Predictions of a model fitted to DFT for materials that may not exist (not simulated directly)

With ML-r2SCAN shifted to the HSE06 gap, we obtain for triclinic AlGa₇N₈ (No. 1) an absorption threshold for vertical transitions at α = 10 μm⁻¹ of 4.5 eV.